Machine-learning estimates, not calculations

At the surrogate r2SCAN level, the Ni_Si-V_Si pair carrying total charge 0 in 3C-SiC shows a long-range migration barrier of 4.58 eV.
According to estimated r2SCAN, the interstitial As atom with charge +1 in WS2 (space group P63/mmc) (bulk 2H) has a migration barrier of 0.92 eV.